Estimated by a model fitted to DFT

Task: estimate the ML-r2SCAN+rVV10 result for a film of cubic YIr2(100) on hexagonal HfB2(0001).
Answer: work of separation 5.21 J/m²

Task: estimate the ML-r2SCAN+rVV10 result for Fd-3m YIr2(111) on Fm-3m LaSb(100).
Answer: work of separation 2.23 J/m²

Task: estimate the ML-r2SCAN+rVV10 result for a film of cubic C(100) on trigonal HfS2(0001).
Answer: work of separation 1.37 J/m²

Task: estimate the ML-r2SCAN+rVV10 result for a film of tetragonal Nb4O5(201) on trigonal SnSe2(0001) (remark: this method failed a lab check: work of separation).
Answer: work of separation 1.58 J/m²

Task: estimate the ML-r2SCAN+rVV10 result for a film of tetragonal Ni2B(211) on cubic BeSe(110) (remark: this method failed a lab check: work of separation).
Answer: work of separation 1.27 J/m²

Q: What does ML-r2SCAN+rVV10 give for Cmcm HfGe2(010) on P-3m1 Ho2O2Se(01-11) (remark: this method failed a lab check: work of separation)?
A: The work of separation is 1.58 J/m².

Q: What does ML-r2SCAN+rVV10 give for a film of tetragonal Cu2ZnGeTe4(001) on cubic MgS(100)?
A: The work of separation is 0.38 J/m².

Q: What does ML-r2SCAN+rVV10 give for Cmcm SrSn(010) on P4/mmm K2PdCl4(100) (remark: this method failed a lab check: work of separation)?
A: The work of separation is 0.86 J/m².